Surrogate-model predictions

surrogate r2SCAN+rVV10 predicts that a hexagonal PdTe (0001)/TaN (10-10) [P-62m] stack has a work of separation of 2.9 J/m². surrogate r2SCAN+rVV10 gives I4/mcm Hf2Ge(112) on C2/c ZnSiO3(100) (remark: this method failed a lab check: work of separation) a work of separation of 2.8 J/m².